lanthanum oxyfluoride (101)/tungsten diselenide (0001) / ML-r²SCAN+rVV10 with HSE06 band edges / conduction offset (film less substrate) 3.46 eV
CaTaZn<sub>2</sub> (#123) / ML-DFT-r2SCAN / elastic constant (C11) 118 GPa
C5H10N7NaO2 (P-1) / ML-r²SCAN+rVV10 / net magnetic moment 0.000 μB/atom
Cs3LiBe2H8 (P-3m1) / ML-r²SCAN + SOC / conduction spin splitting coefficient α 0.0000 eV Å